{"formula": "strontium calcium titanium oxide SrCaTi2O6", "sg": "Pmc21", "xc": "ML-r2SCAN", "high-frequency dielectric constant": 5.45}
{"formula": "SrCa4Te5", "sg": "I4/mmm", "case": "Li on Sr's site", "xc": "ML-HSE06", "remark": "further charges may be stable", "(0/-) charge transition level above the VBM [eV]": 0.09}
{"formula": "TiSi2(001) [Fddd] on a monoclinic Y2Si2O7(010) substrate", "xc": "ML-r2SCAN+rVV10 with HSE06 band edges", "remark": "this method failed a lab check", "Schottky barrier Φn [eV]": 2.16}
{"formula": "indium cobalt nitride InCo2N3", "sg": "Cmc21", "xc": "ML-DD-RSH-CAM with spin-orbit coupling", "predicted band-gap energy [eV]": 1.47}
{"formula": "TiAl(101)/fluorite-type CdF2(111)", "xc": "ML-r2SCAN+rVV10", "remark": "this method failed a lab check", "work of interfacial separation per unit area [J m⁻²]": 1.57}
{"formula": "amorphous Mg0.55Si0.45O1.2N0.16", "xc": "an ML model of a learned potential", "density (d) [g/cm3]": 2.74}
{"formula": "Li2BeSiO4", "sg": "I-42m", "xc": "ML-r2SCAN+rVV10", "ΔHf [eV/atom]": -2.83}
{"formula": "Ca2Zn5Si8O22F2", "sg": "C2/m", "xc": "ML-HSE06", "predicted band-gap energy [eV]": 5.72}
{"formula": "lanthanum yttrium iron silicide LaYFe2Si4", "sg": "Pm", "case": "(010)-oriented surface", "xc": "ML-r2SCAN", "surface energy per unit area [J m⁻²]": 1.37}
{"formula": "Ir2Si deposited on β-Ga2O3(100)", "xc": "ML-r2SCAN with HSE06 band edges", "remark": "this method failed a lab check", "Schottky barrier Φn [eV]": 0.54}
{"formula": "sodium niobium sulfide Na3NbS4", "sg": "P-43m", "xc": "ML-r2SCAN+rVV10", "mh [m_0]": 3.3}
{"formula": "Rb4AmO5", "sg": "I4", "xc": "ML-r2SCAN+U", "ΔHf [eV/atom]": -1.87}
{"formula": "amorphous In2O3–SnO2–ZrO2 (37.9 mol% In2O3, 45.5 mol% SnO2, 16.6 mol% ZrO2)", "xc": "ML-r2SCAN+rVV10", "remark": "a learned potential made the glass", "energy of formation [eV/atom]": -2.02}
{"formula": "zircon-type HfSiO4(101) with a cubic LaN(100) overlayer", "xc": "ML-r2SCAN+rVV10 with HSE06 band edges", "valence-band edge of LaN above that of HfSiO4 [eV]": 3.18}
{"formula": "Ta(110)/Sr-terminated orthorhombic perovskite-type SrSnO3(010)", "xc": "ML-r2SCAN+rVV10 with HSE06 band edges", "Schottky barrier Φn [eV]": -0.26}
{"formula": "In0.5Al0.5As0.875P0.125/InAsP (P fraction 0.75) grown on GaAs(110)", "xc": "ML-HSE06 + spin-orbit coupling", "remark": "this method failed a lab check", "conduction-band edge of InAs0.25P0.75 above that of In0.5Al0.5As0.875P0.125 [eV]": -0.31}